Task: estimate the ML-r2SCAN result for the (10-10) face of Al3CuO5 (space group P-3m1, #164).
Answer: ionization energy 4.82 eV

Task: estimate the ML-r2SCAN+U result for CoPtSe5Sr3 (space group P2_12_12_1, #19) (temp. 300 K).
Answer: isotopically pure lattice thermal conductivity 0.80 W/(m K)

Task: estimate the ML-r2SCAN+rVV10 result for glassy Ge-In-Te (18 at.% In and 13 at.% Te, balance Ge) (remark: a learned potential made the glass).
Answer: Young's modulus 61 GPa

Q: What does ML-r2SCAN give for a dilute Cr dopant in titanium (space group P6_3/mmc, #194)?
A: The heat of solution from its element is 0.58 eV.